# Learned estimates of DFT results for possibly hypothetical materials

With ML-r2SCAN, we obtain for La3Co4B4N3 (space group I4/mmm) a bulk modulus B of 178 GPa.

Calculations on a-(Ta2O5)0.258(GeO2)0.44(HfO2)0.302 with ML-r2SCAN with HSE06's shift (remark: a learned potential made the glass; this method failed a lab check) yield a refractive index (633 nm) of 1.940.

With ML-r2SCAN, we obtain for La4Ag2Pd3 (space group C2/m) a lowest volume plasmon energy E_p of 10.7 eV.

With ML-r2SCAN, we obtain for MgAl3GeN5 (space group Cm) (at 300 K) a lattice thermal diffusivity α_L of 38.3 mm²/s.

Calculations on Ba6NiO5 (space group P63/mcm) with ML-r2SCAN yield a separation of the two highest valence bands in the VBM spin channel of 0.010 eV.

Calculations on C12H34Cl6O14Tb2 (space group P-1) with ML-r2SCAN+rVV10 shifted to the HSE06 gap yield an optical absorption edge at 1 μm⁻¹ (direct transitions only) of 6.99 eV.

Calculations on Sc5ZrS6 (space group C2/m) with ML-r2SCAN+rVV10 yield a reflectivity for light of wavelength 633 nm of 80.7 %.

With ML-r2SCAN+U shifted to the HSE06 gap, we obtain for Ca4YMoO8 (space group Cmmm) an optical absorption edge at 10 μm⁻¹ (direct transitions only) of 4.15 eV.

Calculations on LiPN2 (space group I-42d) (T/K = 300) with ML-r2SCAN yield a four-phonon scattering as a percentage of all scattering of heat-carrying phonons of 3.34.

With ML-r2SCAN, we obtain for Ra2OsO5(OCd) (space group Cm) an energy offset of the next same-spin conduction band of 0.15 eV.

Calculations on La3SbAs2O9 (space group P-421m) with ML-r2SCAN yield a Fröhlich coupling constant α for holes of 6.3.

With ML-r2SCAN, we obtain for Na2K2TeO5 (space group P42/mnm) (at 300 K) a phonon frequency at which cumulative κ_lat reaches 90% of the total of 273 cm-1.